A fitted model's guesses.

When orthorhombic CdP2(100)/tetragonal Ca4P2O(001) is calculated with ML-r2SCAN+rVV10 (remark: this method failed a lab check), the ideal work of separation (W_sep) is 0.85 J m⁻².
When tetragonal Mo5Si3(110)/orthorhombic RuP2(001) is calculated with ML-r2SCAN+rVV10 (remark: this method failed a lab check), the ideal work of separation (W_sep) is 3.95 J m⁻².
When cubic AlAs(111)A/rhombohedral NaYS2(0001) is calculated with ML-r2SCAN+rVV10 (remark: this method failed a lab check), the ideal work of separation (W_sep) is 0.75 J m⁻².
When orthorhombic ZrSi(010)/tetragonal ZnAl2Se4(100), lattice match 2 is calculated with ML-r2SCAN+rVV10 (remark: this method failed a lab check), the ideal work of separation (W_sep) is 0.78 J m⁻².
We ran ML-r2SCAN+rVV10 on orthorhombic Pd3Te2(110)/hexagonal MoSe2(0001) (remark: this method failed a lab check) and found that its ideal work of separation (W_sep) is 0.52 J m⁻².
We ran ML-r2SCAN+rVV10 on cubic Fe(111)/cubic TaC(100), lattice match 2 (remark: this method failed a lab check) and found that its ideal work of separation (W_sep) is 3.58 J m⁻².
We ran ML-r2SCAN+rVV10 on Imma BaAg2(011) on Fm-3m NaH(100) (remark: this method failed a lab check) and found that its ideal work of separation (W_sep) is 0.30 J m⁻².
When tetragonal AgAlTe2(101)/tetragonal CuGaSe2(110) is calculated with ML-r2SCAN+rVV10 (remark: this method failed a lab check), the ideal work of separation (W_sep) is 0.43 J m⁻².
We ran ML-r2SCAN+rVV10 on Cmcm Sr3Sn2O7(100) on Fm-3m Cu(100) (remark: this method failed a lab check) and found that its ideal work of separation (W_sep) is 1.12 J m⁻².
We ran ML-r2SCAN+rVV10 on hexagonal Hf2S(10-10)/hexagonal ScB2(11-20) (remark: this method failed a lab check) and found that its ideal work of separation (W_sep) is 2.87 J m⁻².
We ran ML-r2SCAN+rVV10 on P4/nmm ZrS(001) on F-43m NiMnSb(100) (remark: this method failed a lab check) and found that its ideal work of separation (W_sep) is 1.81 J m⁻².
When P63/mmc Ti(0001) on Amm2 BaTiO3(100) is calculated with ML-r2SCAN+rVV10 (remark: this method failed a lab check), the ideal work of separation (W_sep) is 3.25 J m⁻².
When cubic Li2O(111)/orthorhombic PbBr2(001) is calculated with ML-r2SCAN+rVV10 (remark: this method failed a lab check), the ideal work of separation (W_sep) is 0.34 J m⁻².
When tetragonal Mo2N(001)/hexagonal Sm(0001) is calculated with ML-r2SCAN+rVV10 (remark: this method failed a lab check), the ideal work of separation (W_sep) is 3.13 J m⁻².
When P-4m2 AlInP2(100) [zincblende (110)] on Aea2 Si2CN4(100) is calculated with ML-r2SCAN+rVV10 (remark: this method failed a lab check), the ideal work of separation (W_sep) is 1.17 J m⁻².
We ran ML-r2SCAN+rVV10 on P-3m1 Sb2Te(0001) on Fd-3m ZnAl2S4(100) (remark: this method failed a lab check) and found that its ideal work of separation (W_sep) is 0.30 J m⁻².
When tetragonal Zn3P2(100)/hexagonal WSe2(0001) is calculated with ML-r2SCAN+rVV10 (remark: this method failed a lab check), the ideal work of separation (W_sep) is 0.28 J m⁻².
We ran ML-r2SCAN+rVV10 on tetragonal SrBr2(110)/orthorhombic Ru2Si(010) (remark: this method failed a lab check) and found that its ideal work of separation (W_sep) is 0.73 J m⁻².
We ran ML-r2SCAN+rVV10 on SnSe(100) [Pnma]/cubic AlP(100) (remark: this method failed a lab check) and found that its ideal work of separation (W_sep) is 0.88 J m⁻².
We ran ML-r2SCAN+rVV10 on cubic TmAu(110)/hexagonal MoSe2(0001) (remark: this method failed a lab check) and found that its ideal work of separation (W_sep) is 0.96 J m⁻².
When orthorhombic GdScO3(110)/cubic PbTe(110) is calculated with ML-r2SCAN+rVV10 (remark: this method failed a lab check), the ideal work of separation (W_sep) is 0.74 J m⁻².
We ran ML-r2SCAN+rVV10 on orthorhombic NiSi(111)/hexagonal WS2(0001) (remark: this method failed a lab check) and found that its ideal work of separation (W_sep) is 0.79 J m⁻².
We ran ML-r2SCAN+rVV10 on cubic Pt(100)/trigonal SiO2(01-11) (remark: this method failed a lab check) and found that its ideal work of separation (W_sep) is 1.33 J m⁻².
When cubic CdS(110)/cubic MgSc2S4(110) is calculated with ML-r2SCAN+rVV10 (remark: this method failed a lab check), the ideal work of separation (W_sep) is 0.79 J m⁻².
We ran ML-r2SCAN+rVV10 on cubic BaSnO3(100)/cubic AlSb(100), lattice match 2 (remark: this method failed a lab check) and found that its ideal work of separation (W_sep) is 2.08 J m⁻².
We ran ML-r2SCAN+rVV10 on hexagonal PtSn(10-10)/cubic TiN(100), lattice match 2 (remark: this method failed a lab check) and found that its ideal work of separation (W_sep) is 1.14 J m⁻².
We ran ML-r2SCAN+rVV10 on Fm-3m Pt(100) on I4/mcm Ba3TiS5(001), fit 2 (remark: this method failed a lab check) and found that its ideal work of separation (W_sep) is 1.82 J m⁻².
We ran ML-r2SCAN+rVV10 on R-3m LiPb(11-20) on R-3m CuInO2(11-20) (remark: this method failed a lab check) and found that its ideal work of separation (W_sep) is 1.46 J m⁻².
We ran ML-r2SCAN+rVV10 on cubic PtIn2(110)/orthorhombic GeSe(100) (remark: this method failed a lab check) and found that its ideal work of separation (W_sep) is 0.71 J m⁻².
When orthorhombic YAlO3(110)/rhombohedral Al4C3(0001) is calculated with ML-r2SCAN+rVV10 (remark: this method failed a lab check), the ideal work of separation (W_sep) is 1.16 J m⁻².
When tetragonal CuAl2(110)/cubic C(110) is calculated with ML-r2SCAN+rVV10 (remark: this method failed a lab check), the ideal work of separation (W_sep) is 3.86 J m⁻².
When trigonal Se(10-10)/rhombohedral Sb2Te3(0001) is calculated with ML-r2SCAN+rVV10 (remark: this method failed a lab check), the ideal work of separation (W_sep) is 0.27 J m⁻².